A fitted model's guesses for materials that may not exist (not first-principles results)

[ML-r2SCAN meta-GGA] Pd3Ag2ZnAl6 in Cmmm: imaginary part of the interband dielectric function at 1 eV = 27.2
[ML-r2SCAN shifted to the HSE06 gap] Sr2YGaS5 in Cmc2_1: direct absorption coefficient at 589 nm = 0.0 per μm